Estimates for ideal, clean interfaces

With ML-r2SCAN+rVV10, we obtain for the Au(110)/Zr5Te6(11-20) interface a work of interfacial separation of 1.97 J/m².